# A fitted model's guesses (not calculations)

compound, space group, functional, interband ε2 (0.75 eV)
manganese cobalt silicide (Mn₅CoSi₂), "Immm, orthorhombic", ML-r2SCAN meta-GGA, 35.6
Y₄Sc₅InGa₆Pd₆, "R3̄m, rhombohedral", ML-r2SCAN meta-GGA, 38.7
intermetallic Al₇Sn₂, "Cmmm, orthorhombic", ML-r2SCAN meta-GGA, 110
Sc₂CoSi₆Ag₂Sn, "P2₁, monoclinic", ML-r2SCAN meta-GGA, 38.5
intermetallic Ba₂Sc₄Zn₃Ga, "P4̄m2, tetragonal", ML-r2SCAN meta-GGA, 37.6
intermetallic ScAgCu, "P4/nmm, tetragonal", ML-r2SCAN meta-GGA, 15.0
intermetallic Al₆PtGa, "Pm3̄, cubic", ML-r2SCAN meta-GGA, 57
Ir2TaSi, Cmcm, ML-r2SCAN meta-GGA, 18.0
zirconium gallium antimonide (Zr₅Ga₂Sb), "P4mm, tetragonal", ML-r2SCAN meta-GGA, 39.0
Y2AgBa4, P-4m2, ML-r2SCAN+rVV10, 35.2
intermetallic La₃Ni₂Mn₇, "Cmmm, orthorhombic", ML-r2SCAN meta-GGA, 49.6
intermetallic Pt₂Zn, "Pnma, orthorhombic", ML-r2SCAN meta-GGA, 63
magnesium nickel chloride (Mg₃Ni₁₄Cl₃), "C2/m, monoclinic", ML-r2SCAN meta-GGA, 47.6
Y8NpSi2Se9, I4/mmm, ML-r2SCAN meta-GGA, 9.2
Ca₃In₆Si₃Ag₅, "I4̄2m, tetragonal", ML-r2SCAN meta-GGA, 35.6
CuAu6Sn, P4/mmm, ML-r2SCAN meta-GGA, 52
zirconium vanadium nitride (Zr₂VN₂), "C2/c, monoclinic", ML-r2SCAN meta-GGA, 36.7
potassium copper indium antimonide (K₂CuInSb₂), "Ibam, orthorhombic", ML-r2SCAN meta-GGA, 1.40
intermetallic MgNbCoIr, "F4̄3m, cubic", ML-r2SCAN meta-GGA, 27.5
intermetallic Mg₁₂IrAl₃, "P4/mmm, tetragonal", ML-r2SCAN meta-GGA, 69
lanthanum palladium antimonide (LaPd₆Sb₄), "F222, orthorhombic", ML-r2SCAN meta-GGA, 50.3
Ba₄LaAl₁₂Si₅Pd₆, "Cmm2, orthorhombic", ML-r2SCAN meta-GGA, 34.8
magnesium silicide (MgSi₂), "Fm3̄m, cubic", ML-r2SCAN meta-GGA, 1.46
intermetallic YAu₂Mg, "Fm3̄m, cubic", ML-r2SCAN meta-GGA, 42.7
Sc3MnPd2, Pmmm, ML-r2SCAN meta-GGA, 31.1
Ca3Mg7Y4, Cmm2, ML-r2SCAN meta-GGA, 52
intermetallic HfPd₂Zn, "Pmmn, orthorhombic", ML-r2SCAN meta-GGA, 31.3
intermetallic AlV₂W₂, "R3̄m, rhombohedral", ML-r2SCAN meta-GGA, 44.9
intermetallic HfRhAl, "P6̄2m, hexagonal", ML-r2SCAN meta-GGA, 35.1
intermetallic La₂Al, "Pnma, orthorhombic", ML-r2SCAN meta-GGA, 49.5
yttrium molybdenum silicide (Y₁₂MoSi₃), "C2/c, monoclinic", ML-r2SCAN meta-GGA, 41.6
CoIr2, P63/mmc, ML-r2SCAN meta-GGA, 110